Estimated by a model fitted to DFT

ML-r2SCAN gives magnesium hopping between interstitial positions in Si (net charge 0) a migration barrier of 1.21 eV.

ML-predicted HSE06 predicts that silicon-site arsenic adjacent to carbon-site lutetium in 4H-SiC [#186] (remark: shallow levels aren't counted) has a transition level above valence band (+2/+1) of 1.01 eV.

surrogate HSE06 gives Hf on Sr's site next to Sn on Sr's site in tetragonal SrTiO3 [I4/mcm] (remark: shallow levels aren't counted) a transition level above valence band (+2/+1) of 3.29 eV.

ML-estimated HSE06 gives Ag on Zr's site next to Ge on Hf's site in HfZrO4 [Pc] (an ordered alloy) a binding energy (positive if they attract) (Ag_Zr(0) + Ge_Hf(+1) → Ag_Zr–Ge_Hf(+1)) of 0.58 eV.

ML-estimated r2SCAN predicts that Ru migration by the vacancy mechanism in Ni [Fm-3m] (fcc, on Ni's site, paired with a vacancy of Ni) has a migration barrier of 1.42 eV.

surrogate HSE06 gives interstitial C next to interstitial H in diamond-cubic Ge [Fd-3m] a binding energy (positive if they attract) (C_i(-1) + H_i(+1) → C_i–H_i(0)) of 2.3 eV.

estimated HSE06 gives nickel hopping between interstitial positions in polar orthorhombic HfO2 (singly positive) a migration barrier of 1.73 eV.

surrogate HSE06 predicts that magnesium-site barium adjacent to magnesium-site sodium in MgO has a binding energy (positive if they attract) (between neutral defects) of 0.87 eV.

ML-estimated HSE06 gives aluminum-site silicon adjacent to the copper interstitial in alpha-Al2O3 a binding energy (positive if they attract) (between neutral defects) of 3.42 eV.

ML-HSE06 gives substitutional barium adjacent to substitutional beryllium in diamond (C) a binding energy (positive if they attract) (Ba_C(+2) + Be_C(0) → Ba_C–Be_C(+2)) of 6.88 eV.

surrogate HSE06 gives cadmium-site boron adjacent to tellurium-site bromine in CdTe (remark: shallow levels aren't counted) a transition level above valence band (+2/+1) of 1.33 eV.

ML-predicted HSE06 predicts that selenium-site chlorine adjacent to the fluorine interstitial in 2H-WSe2 [#194] has a binding energy (positive if they attract) (Cl_Se(+1) + F_i(-1) → Cl_Se–F_i(0)) of 0.7 eV.